Ba3PdGa4 (space group C2/m) was studied in ML-DFT (r2SCAN), where its ω_p equals 2.53 eV.